Within ML-r²SCAN+rVV10, Cu2ZrSe3 in C2/m is found to have a mean lattice thermal conductivity with one isotope of each element at 300 K by the Boltzmann equation in r2SCAN of 1.62 W/(m K). trigonal Hf2N2Se in P-3m1, trigonal was studied in ML-r²SCAN (remark: without LO-TO splitting), where its top optical phonon equals 611 cm⁻¹. tetragonal yttrium cobalt arsenide YCoAs2 in P4/nmm, tetragonal was studied in ML-r²SCAN, where its shear modulus equals 57 GPa. Na(110)/BaO-terminated BaSnO3(001) was studied in ML-r²SCAN+rVV10 with HSE06 band edges, where its electron barrier equals -0.58 eV. amorphous Al0.79W0.21O0.87N0.63 was studied in ML-r²SCAN+rVV10 (remark: a learned potential made the glass), where its formation energy equals -2.18 eV/atom. Within ML-r²SCAN+rVV10 with HSE06 band edges, monolayer PdS2 on Zn(10-10) (remark: this method failed a lab check) is found to have an electron barrier of 0.53 eV. a (20-1)-oriented monoclinic intermetallic Pd6Pt3Sn surface in P2_1/m, monoclinic was studied in ML-r²SCAN, where its work function equals 5.11 eV. Within ML-r²SCAN, the MgGa2/3C-SiC(001) interface is found to have an interface energy of 1.71 J/m². Within ML-r²SCAN+rVV10 with HSE06 band edges, a C-for-P substitution (C_P) in triclinic silver phosphide AgP15 in P-1, triclinic (remark: further charges may be stable) is found to have a transition level above valence band (0/-1) of 0.60 eV. amorphous Se52Ge24S14Si10 was studied in an ML model of a learned potential, where its density equals 3.48 g/cm³. Cu in an interstitial position (Cu_i) in tetragonal Li2CN2 in I4/mmm, tetragonal was studied in ML-r²SCAN with HSE06 band edges (remark: further charges may be stable), where its transition level above valence band (0/-1) equals 3.58 eV. a (10-11)-oriented hexagonal hafnium chromium nitride Hf2CrN surface in P6_3/mmc, hexagonal was studied in ML-PBEsol, where its surface energy equals 2.22 J/m².